Neither calculated nor measured, every value below is a machine-learned model's estimate of what the named method would find. Some random noise has been added.

For a film of W(110) on B-terminated Mo2B(001) (CuAl2 type) with Mn at 13.1 atoms per nm² at the interface (remark: this method has passed no lab check, and failed one on pairs that react), the ML-predicted r2SCAN+rVV10 interfacial work of separation is about 6.0 J/m2.
The ML-predicted HSE06 value of the pair binding energy for neutral defects (energy released on pairing) for Al_i-Li_i in Si is 0.7 eV.
Density functional theory with ML-predicted HSE06 puts the pairing energy (energy cost of separating the pair) for neutral pair from neutral constituents for strontium substituting for silicon next to fluorine at an interstitial site in zinc-blende Si0.5Ge0.5 (alloy with ordered site occupancy) at 1.64 eV.
Note on the Nb(110)/MgO(001) (rock salt type) interface with B at an areal density of 7.1 nm^-2 (remark: not checked against measurements): relaxed work of separation (cost per unit area of detaching the film, with the impurity on the more favourable face) with ML-predicted r²SCAN is 0.69 J/m2.
The ML-predicted HSE06 functional places the binding energy E_b (neutral pair from neutral constituents, > 0 is attractive) for the Sr_Zr–Zr_i complex in monoclinic zirconium(IV) oxide (P2_1/c, #14) at about 6.6 eV.
Here the segregation energy per atom (most stable interface position minus a position inside the semiconductor) for Se at a site normally held by Si at the interface that Si(001) forms with a-Al2Hf2O7 (remark: an idealized interface; a learned potential made the glass) is given by ML-predicted r²SCAN as -0.6 eV.
